SrCu2Be [R-3m]; ML-r2SCAN meta-GGA; reflectivity (550 nm) 66.4 %